Estimated by a model fitted to DFT

estimated HSE06 gives a vacancy left by a missing Hf atom next to a vacancy on the Hf sublattice in baddeleyite-type HfO2 a defect-pair binding energy for v_Hf(-1) + v_Hf(-1) → v_Hf–v_Hf(-2) of 1.62 eV. estimated HSE06 predicts that N occupying one O site and K occupying one Hf site on neighbouring sites in HfZrO4 [Pc] (an ordered alloy) has a complex binding energy for total charge +1 of 3.09 eV. surrogate HSE06 gives C occupying one Zr site paired with F at a site normally held by O at nearest-neighbour distance in zircon, ZrSiO4 a complex binding energy for total charge -3 of 2.27 eV. ML-predicted HSE06 predicts that Ca on Al's site next to Fe on Al's site in α-Al2O3 has a complex binding energy, Ca_Al(-1) + Fe_Al(0) → Ca_Al–Fe_Al(-1) of 0.24 eV. ML-HSE06 gives phosphorus substituting for titanium next to substitutional tellurium on the oxygen sublattice in tetragonal SrTiO3 [I4/mcm] a binding energy for E_F pinned at mid-gap of 0.61 eV. ML-predicted HSE06 predicts that a complex of substitutional palladium on the silicon sublattice and a copper atom at an interstitial site in diamond cubic Si [Fd-3m] has a binding energy of the -1 complex of 1.05 eV. ML-HSE06 gives fluorine at a tellurium site paired with a Te_i interstitial in zinc-blende ZnTe an energy gain upon F_Te(+1) + Te_i(0) → F_Te–Te_i(+1) of 0.98 eV. ML-predicted HSE06 gives a vacancy of Si next to interstitial K in α-quartz SiO2 a charge-neutral pair binding energy of 6.55 eV. ML-estimated HSE06 gives a Ga atom occupying an Y site next to interstitial Mn in bixbyite Y2O3 a complex binding energy, Ga_Y(0) + Mn_i(0) → Ga_Y–Mn_i(0) of 0.81 eV. ML-predicted HSE06 predicts that the Sc-on-La substitution next to the N_i defect in hexagonal La2O3 [P-3m1] has a binding energy (attraction positive) for Sc_La(0) + N_i(-1) → Sc_La–N_i(-1) of 0.41 eV. ML-HSE06 predicts that the V_Si defect and the Bi-on-Si substitution on neighbouring sites in 4H-SiC has a defect-pair binding energy for Bi_Si(+1) + v_Si(0) → Bi_Si–v_Si(+1) of 0.54 eV. ML-HSE06 gives a complex of P at a Si site and a C_i interstitial in zinc-blende SiGe (an ordered alloy) a binding energy (positive if they attract) (between neutral defects) of 1.01 eV. estimated HSE06 gives a single B atom replacing In as a nearest neighbour of the Ga-on-In substitution in bixbyite In2O3 a charge-conserving binding energy for B_In(+1) + Ga_In(0) → B_In–Ga_In(+1) of 0.22 eV. ML-predicted HSE06 predicts that Nb in place of one Ti atom paired with Sn replacing a Ti atom in anatase (TiO2) has a reaction energy gain for Nb_Ti(+1) + Sn_Ti(0) → Nb_Ti–Sn_Ti(+1) of -0.02 eV. ML-predicted HSE06 gives one Zn atom in place of a host Al atom paired with the Zn-on-Al substitution at nearest-neighbour distance in wurtzite AlN an energy released by the reaction Zn_Al(-1) + Zn_Al(0) → Zn_Al–Zn_Al(-1) of 0.26 eV. ML-estimated HSE06 gives a nearest-neighbor pair of an extra, interstitial Mn atom and a Sc atom occupying a Ga site in beta-Ga2O3 [C2/m] a binding energy with the Fermi level at the conduction band's bottom of 0.13 eV.